Surrogate-model predictions

According to ML-predicted r²SCAN+rVV10, ScAs(100) (Fm-3m)/ScPt₃(100) (Pm-3m) has a work per unit area to separate the interface into two free surfaces of 3.02 J/m^2.